Machine-learning estimates, not calculations

SiC$_2$N$_4$ (111) [Pn-3m] covered by NbB$_2$ (10-11) [P6/mmm] was studied in ML-r2SCAN+rVV10 (remark: this method failed a lab check: work of separation), where its work of separation equals 1.21 J/m². Within ML-r2SCAN+rVV10, Rb$_2$PtC$_2$ (10-10) [P-3m1] covered by Nb$_2$AlC (0001) [P6$_3$/mmc] (remark: this method failed a lab check: work of separation) is found to have a work of separation of 0.52 J/m². Within ML-r2SCAN+rVV10, Nb$_4$N$_5$ (100) [I4/m] covered by TaB (001) [Cmcm] is found to have a work of separation of 3.24 J/m². Within ML-r2SCAN+rVV10, PbSe (111) [Fm-3m] covered by TiAl (001) [P4/mmm] (remark: this method failed a lab check: work of separation) is found to have a work of separation of 3.19 J/m². NbB$_2$ (0001) [P6/mmm] covered by Mg (0001) [P6$_3$/mmc] was studied in ML-r2SCAN+rVV10, where its work of separation equals 3.41 J/m². HoTl (110) [Pm-3m] covered by NiSb (10-10) [P6$_3$/mmc] was studied in ML-r2SCAN+rVV10, where its work of separation equals 2.15 J/m². HgCdTe$_2$ (100) [P-4m2] [zincblende (110)] covered by MnIr (101) [P4/mmm] was studied in ML-r2SCAN+rVV10 (remark: this method failed a lab check: work of separation), where its work of separation equals 1.62 J/m². Within ML-r2SCAN+rVV10, KF (100) [Fm-3m] covered by Y$_2$MoO$_6$ (010) [C2/c] is found to have a work of separation of 0.69 J/m². CaSnO$_3$ (010) [Pnma] covered by Ni$_3$S$_2$ (10-11) [R32] was studied in ML-r2SCAN+rVV10 (remark: this method failed a lab check: work of separation), where its work of separation equals 1.42 J/m². AlSb (110) [F-43m] covered by BeSe (110) [F-43m] was studied in ML-r2SCAN+rVV10, where its work of separation equals 0.19 J/m². Pbam Ru5Si3(010) on P42/mnm RuO2(100) was studied in ML-r2SCAN+rVV10, where its work of separation equals 3.1 J/m². AlAs (100) [F-43m] covered by Ru$_5$Si$_3$ (010) [Pbam] was studied in ML-r2SCAN+rVV10 (remark: this method failed a lab check: work of separation), where its work of separation equals 2.6 J/m². Within ML-r2SCAN+rVV10, Pm-3m LaB6(111) on Fm-3m Co(111) is found to have a work of separation of 2.89 J/m². K$_3$OI (100) [Pm-3m] covered by Cu$_2$CdGeSe$_4$ (001) [I-42m] was studied in ML-r2SCAN+rVV10, where its work of separation equals 0.74 J/m². P6/mmm ThIr5(0001) on P-3m1 Ac2O3(0001) was studied in ML-r2SCAN+rVV10 (remark: this method failed a lab check: work of separation), where its work of separation equals 2.07 J/m². Within ML-r2SCAN+rVV10, AgScSe$_2$ (10-12) [P-3m1] covered by Cu$_2$SnTe$_3$ (121) [Imm2] (remark: this method failed a lab check: work of separation) is found to have a work of separation of 0.52 J/m².